Provenance: each value below was estimated by a machine-learned model emulating the named method, and none was calculated or measured. Some random noise has been added.

Evaluating the E_b (energy released on pairing) for neutral pair from neutral constituents for a pair made of N at the S position and Nb at the Mo position (NS–NbMo) in molybdenite (MoS2) (P63/mmc, #194) with ML-predicted HSE06 hybrid DFT gives -0.1 eV.
For interstitial Al next to interstitial Ru in ZrSiO4 (I41/amd), we find the ML-predicted HSE06 hybrid DFT binding energy (positive if they attract) (between neutral defects) to be -0.7 eV.
Entry for a complex of Si on the N site and a W interstitial in GaN: ML-predicted HSE06 hybrid DFT binding energy (positive if they attract) (between neutral defects) = about 4.1 eV.
The binding energy (positive if they attract) (between neutral defects) obtained with ML-predicted HSE06 hybrid DFT for Ag on Al's site next to Ni on Al's site in theta-Al2O3 (C2/m) is 0.3 eV.
Modelling interstitial Mn complexed with W substituting for Zn in indium gallium zinc oxide (InGaZnO4) (P2/m, ordered arrangement of the alloy atoms) with ML-predicted HSE06 hybrid DFT, one finds that the E_b (neutral pair from neutral constituents, positive means attraction) is 1.07 eV.
Based on ML-predicted HSE06 hybrid DFT, the pair binding energy for neutral defects (energy released on pairing) for O on As's site next to interstitial Zr in CuAu-I ordered InGaAs2 (P-4m2, an ordered alloy) is estimated at 1.4 eV.
Estimated complex binding energy for neutral pair from neutral constituents (energy cost of separating the pair) for a Pd–Au defect pair (PdHf–AuHf) in o-hafnium oxide (Pca2₁) (ML-predicted HSE06 hybrid DFT): 0.62 eV.
Within ML-predicted HSE06 hybrid DFT, the binding energy (drop in energy from two distant neutral defects to one neutral pair) for a single lithium adatom as a nearest neighbour of oxygen on the S sublattice in MoS$_{2}$ monolayer comes to 1.2 eV.
Note that the ML-predicted HSE06 hybrid DFT pairing energy for neutral pair from neutral constituents (positive = bound) for interstitial Ru paired with O-site Si in tetragonal GeO₂ is 3.6 eV.
Going by ML-predicted HSE06 hybrid DFT, the binding energy (positive if they attract) (between neutral defects) for Se on Te's site next to Si on Te's site in zinc-blende CdTe (F-43m) should be 0.0 eV.
Within ML-predicted HSE06 hybrid DFT, the binding energy for neutral defects (positive = bound) for Co on Cu's site next to interstitial O in Cu2O (Pn-3m) comes to about 2.1 eV.
For the complex formed by a substitutional P impurity at the O site and the Ag interstitial (P<sub>O</sub>–Ag<sub>i</sub>) in hexagonal La<sub>2</sub>O<sub>3</sub>, the binding energy (positive if they attract) (between neutral defects) expected from ML-predicted HSE06 hybrid DFT is about 3.8 eV.
With the ML-predicted HSE06 hybrid DFT functional, the binding energy (positive if they attract) (between neutral defects) for an As$_{\mathrm{O}}$-Be$_{\mathrm{Mg}}$ pair in magnesium oxide (MgO) (Fm$\bar{3}$m) works out to 1.4 eV.
